Machine-learning estimates, not calculations

Within ML-estimated HSE06 hybrid DFT, the (Li_B + O_N) complex in boron nitride (space group No. 216) is found to have a binding energy E_b (E_F at the CBM, energy released on pairing) of 2.38 eV.
Within surrogate HSE06 hybrid DFT, Al on In's site next to O on P's site in zinc-blende InP (space group F-43m) is found to have a binding energy E_b (E_F at the CBM, energy released on pairing) of 0.25 eV.
The (Re_W + Mnᵢ) complex in 2H-tungsten diselenide was studied in estimated HSE06 hybrid DFT, where its binding energy E_b (Re_W⁰ + Mnᵢ⁰ ⇌ (Re_W-Mnᵢ)⁰, energy released on pairing) equals 0.8 eV.
The (Sb_Ge + Feᵢ) complex in germanium was studied in ML-estimated HSE06 hybrid DFT, where its binding energy E_b (E_F at midgap, energy released on pairing) equals -0.08 eV.